ML-r²SCAN+rVV10 gives hexagonal MoS2(0001) on trigonal CaMg2As2(10-11) (remark: this method failed a lab check) a work of separation of 0.43 J/m².

ML-r²SCAN+rVV10 gives tetragonal CuGaTe2(110) on SiC(110) [F-43m] (remark: this method failed a lab check) a work of separation of 1.49 J/m².

ML-r²SCAN+rVV10 predicts that t-ZrO2(001) on orthorhombic Sr3P4(010) (remark: this method failed a lab check) has a work of separation of 0.90 J/m².

ML-r²SCAN+rVV10 gives body-centered cubic Li(100) on monoclinic ScTaO4(010) (remark: this method failed a lab check) a work of separation of 1.15 J/m².

ML-r²SCAN+rVV10 gives cubic VN(100) on hexagonal LiO(11-20) (remark: this method failed a lab check) a work of separation of 3.31 J/m².

ML-r²SCAN+rVV10 gives tetragonal SrO2(001) on rhombohedral Ca2AsI(10-14) (remark: this method failed a lab check) a work of separation of 0.69 J/m².

ML-r²SCAN+rVV10 predicts that cubic Ca(110) on orthorhombic InS(100) (remark: this method failed a lab check) has a work of separation of 2.49 J/m².

ML-r²SCAN+rVV10 gives D0a Cu3Al(001) on orthorhombic CaZrO3(010) (remark: this method failed a lab check) a work of separation of 1.43 J/m².

ML-r²SCAN+rVV10 gives hexagonal MoN(10-10) on trigonal SrMg2Sb2(0001) (remark: this method failed a lab check) a work of separation of 1.54 J/m².

ML-r²SCAN+rVV10 gives I4/mmm In(110) on Pm-3m VRh3(100) (remark: this method failed a lab check) a work of separation of 3.42 J/m².

ML-r²SCAN+rVV10 predicts that tetragonal FePt(001) on rhombohedral RbTbSe2(0001), coincidence cell 3 (remark: this method failed a lab check) has a work of separation of 0.40 J/m².

ML-r²SCAN+rVV10 predicts that tetragonal MnPd(110) on trigonal SrMg2Sb2(10-11) (remark: this method failed a lab check) has a work of separation of 1.43 J/m².

ML-r²SCAN+rVV10 gives B2 LiTl(110) on cubic NiAl(110) (remark: this method failed a lab check) a work of separation of 1.78 J/m².

ML-r²SCAN+rVV10 predicts that P21/m TiS3(001) on Fd-3m C(110), fit 3 (remark: this method failed a lab check) has a work of separation of 0.66 J/m².

ML-r²SCAN+rVV10 predicts that cubic ZnTe(110) on orthorhombic Bi2SiO5(100) (remark: this method failed a lab check) has a work of separation of 0.70 J/m².

ML-r²SCAN+rVV10 gives face-centered cubic Pt(111) on α-B6O(10-11) (remark: this method failed a lab check) a work of separation of 3.88 J/m².

ML-r²SCAN+rVV10 predicts that cubic LaNi2(111) on monoclinic SrNb2O6(010) (remark: this method failed a lab check) has a work of separation of 1.99 J/m².

ML-r²SCAN+rVV10 gives Pm-3m PrHg(110) on Pm-3m ScAl3(100) (remark: this method failed a lab check) a work of separation of 2.02 J/m².

ML-r²SCAN+rVV10 predicts that trigonal GeO2(10-10) on hexagonal Be(10-11), coincidence cell 3 (remark: this method failed a lab check) has a work of separation of 3.14 J/m².

ML-r²SCAN+rVV10 predicts that orthorhombic KAs(001) on rhombohedral MgPdF6(0001) (remark: this method failed a lab check) has a work of separation of 2.51 J/m².

ML-r²SCAN+rVV10 gives tetragonal SrCu2O2(100) on hexagonal La(0001) (remark: this method failed a lab check) a work of separation of 2.11 J/m².

ML-r²SCAN+rVV10 gives cubic GeTe(111) on cubic ZnSe(100) (remark: this method failed a lab check) a work of separation of 0.54 J/m².

ML-r²SCAN+rVV10 gives trigonal Ni2In3(01-11) on cubic BaO(100) (remark: this method failed a lab check) a work of separation of 0.81 J/m².

ML-r²SCAN+rVV10 gives cubic Fe(100) on orthorhombic Ru2Si(001) (remark: this method failed a lab check) a work of separation of 4.41 J/m².